crystal & method & remark & Young's modulus [GPa] \\
\hline
SiO2-Ta2O5-TiO2 glass (27 mol% TiO2 and 22.7 mol% Ta2O5, balance SiO2) & ML-r2SCAN+rVV10 & a learned potential made the glass & 76 \\
Ga54Ge25Se21 glass & ML-r2SCAN+rVV10 & a learned potential made the glass & 72 \\
glassy B11C7Co32Zr50 & ML-r²SCAN & a learned potential made the glass; the modulus is about 15% above a fully relaxed glass's & 105 \\
amorphous Zr78Zn22 oxynitride with 59% N & ML-r2SCAN+rVV10 & a learned potential made the glass & 140 \\
La2O3-MgO glass (34.2 mol% La2O3, balance MgO) & ML-r2SCAN+rVV10 & a learned potential made the glass & 91 \\
Si0.36C0.22N0.42 glass (2.741 g/cm3) & ML-r2SCAN+rVV10 & a learned potential made the glass & 233 \\
C67Ga23H10 glass (2.715 g/cm3) & ML-r2SCAN+rVV10 & a learned potential made the glass & 300 \\
amorphous Si71Cr29 oxide & ML-r2SCAN+rVV10 & a learned potential made the glass & 59 \\
B2O3-Nb2O5-ZrO2 glass (23 mol% ZrO2 and 20.4 mol% Nb2O5, balance B2O3) & ML-r2SCAN+rVV10 & a learned potential made the glass & 54 \\
amorphous As57Al43 oxynitride with 35% N & ML-r2SCAN+rVV10 & a learned potential made the glass & 110 \\
amorphous Hf67Ba33 oxide & ML-r2SCAN+rVV10 & a learned potential made the glass & 86 \\
In2O3-Nb2O5-BaO-HfO2 glass (33.3 mol% Nb2O5, 12.6 mol% BaO and 7.2 mol% HfO2, balance In2O3) & ML-r2SCAN+rVV10 & a learned potential made the glass & 89 \\
ZrO2-TiO2-PbO glass (20 mol% TiO2 and 18 mol% PbO, balance ZrO2) & ML-r2SCAN+rVV10 & a learned potential made the glass & 103 \\
H0.72B0.2N0.08 glass (2.388 g/cm3) & ML-r2SCAN+rVV10 & a learned potential made the glass & 274 \\
Zr0.53Si0.32Hf0.15O2 glass & ML-r2SCAN+rVV10 & a learned potential made the glass & 110 \\
In2O3-doped GeO2 glass (21.2 mol% In2O3) & ML-r2SCAN+rVV10 & a learned potential made the glass & 78 \\